Task: estimate the ML model of a dielectric-dependent hybrid + spin-orbit coupling result for β-Al1.25In0.25Ga0.5O3/β-Al0.5In0.25Ga1.25O3 on β-Al1.25Ga0.75O3(001) (remark: this method failed a lab check).
Answer: conduction-band edge of the second layer above that of the first layer -0.50 eV

Task: estimate the ML-DFT (r2SCAN) result for a V3Ti gate electrode on a-ZrO2 (remark: a learned potential made the glass; this method failed a lab check).
Answer: Φ_m,eff 3.85 eV

Q: What does ML-DFT (r2SCAN) give for GaKNO4F (space group No. 9)?
A: The high-frequency relative permittivity is 2.38.

Q: What does ML-DFT (r2SCAN) give for CaO2 (space group No. 187)?
A: The estimated E_gap is 2.64 eV.

Task: estimate the ML-DFT (r2SCAN) result for NaPaTe2 (space group R-3m).
Answer: room-temperature resistivity 119 μΩ·cm

Q: What does ML-DFT (r2SCAN) give for a neutral In vacancy in ZrIn8Cu2Mo4Pt6 (space group R-3m) (In-rich)?
A: The E_f is 2.20 eV.

Task: estimate the ML model of a dielectric-dependent hybrid + spin-orbit coupling result for the β-Al0.25In0.5Ga1.25O3–β-Ga2O3 heterointerface, (−201) orientation, at the in-plane lattice constant of β-Al1.5In0.5O3 (remark: this method failed a lab check).
Answer: conduction-band edge of the second layer above that of the first layer -0.01 eV

Task: estimate the ML-DFT (r2SCAN) result for the (031) surface of Ga5Mn2Mg3Pr3Li2 (space group No. 38).
Answer: workfunction 3.42 eV

Q: What does an ML model of a learned potential give for amorphous Si43Ta31La26 oxynitride with 23% N?
A: The ρ_mass is 5.51 g/cc.

Q: What does ML-DFT (r2SCAN) give for Au5Co6Fe16InHf8 (space group No. 123)?
A: The ΔH_f is -0.17 eV per atom.

Task: estimate the ML model of a learned potential result for amorphous Si42Mg30Ta18Ti10 oxide.
Answer: ρ_mass 3.73 g/cc

Task: estimate the ML-DFT (r2SCAN) result for a dilute S solute in Ir (space group Fm-3m).
Answer: heat of solution with respect to the pure elemental solute 2.83 eV

Task: estimate the ML-HSE06, on the structure from r2SCAN result for NbFeLaSrO6 (space group No. 156).
Answer: high-frequency relative permittivity 4.86

Task: estimate the ML-DFT (r2SCAN) result for the (110) surface of Ca3P3N7 (space group No. 13).
Answer: valence band maximum below the vacuum level 4.05 eV

Q: What does ML-r2SCAN+rVV10 give for Al2CuLiTe4 (space group No. 121)?
A: The bulk modulus B is 46.3 GPa.

Q: What does ML-r2SCAN+rVV10 with HSE06 band edges give for ML PtTe2 in contact with VS2 (remark: this method failed a lab check)?
A: The electron Schottky barrier is 0.91 eV.

Task: estimate the ML-HSE06 + spin-orbit coupling result for the In0.1875Al0.25Ga0.5625As–Si0.75Ge0.25 heterointerface, (001) orientation, at the in-plane lattice constant of GaAs (remark: this method failed a lab check).
Answer: conduction-band edge of the second layer above that of the first layer -0.49 eV

Q: What does ML-r2SCAN with HSE06 band edges give for Mo_P in LaP3O9 (space group No. 62) (remark: further charges may be stable)?
A: The (0/+1) donor level above the valence band is 3.49 eV.

Task: estimate the ML-r2SCAN+rVV10 result for bilayer MnI2 (remark: this method failed a lab check).
Answer: separation energy per unit area 0.198 J/m^2

Q: What does ML-DFT (r2SCAN) give for Ti5Mo (space group No. 65)?
A: The shear elastic modulus is 42.4 GPa.

Q: What does an ML model of a dielectric-dependent hybrid + spin-orbit coupling give for the KNbO3–Ba0.5Sr0.5Hf0.25Ti0.75O3 heterointerface, (001) orientation, at the in-plane lattice constant of LaScO3 (remark: this method failed a lab check)?
A: The conduction-band edge of the second layer above that of the first layer is 0.59 eV.

Q: What does ML-r2SCAN+rVV10 give for a KAlF4(102)/Nb2O5(100) stack (remark: this method failed a lab check)?
A: The work of separation per unit area is 0.68 J/m^2.

Task: estimate the ML-r2SCAN+rVV10 with HSE06 band edges result for a Nb(110) coating on Sn-terminated CaSnO3(010).
Answer: electron Schottky barrier 0.61 eV

Task: estimate the ML-r2SCAN+U+rVV10 result for the (103) surface of CuGdYbO4 (space group No. 107).
Answer: E_surf 1.49 J/m^2